Estimated by a model fitted to DFT

tetragonal CdSnAs2(110)/tetragonal MnO2(100) | surrogate r2SCAN+rVV10 | work of separation W_sep: 1.15 J/m²
Pm-3m YbIn(100) on Im-3m Mo(100) | surrogate r2SCAN+rVV10 | work of separation W_sep: 3.42 J/m²